# ML estimates

compound, symmetry, case, functional, remark, result
Bi₂FeNb₃O₁₂, P1̄, -, ML-r²SCAN+U, without LO-TO splitting, top optical phonon 874 cm⁻¹
Cu2TlGaS4, I-4, Cu vacancy, ML-DD-RSH-CAM, further charges may be stable, transition level above valence band (0/-1) 0.1 eV
a-Ge₄₂S₃Sb₁₄Se₄₁, -, -, ML-r2SCAN, a learned potential made the glass, static dielectric constant 23
C4H16N2O10, P-1, -, ML-HSE06, -, estimated band gap 6.1 eV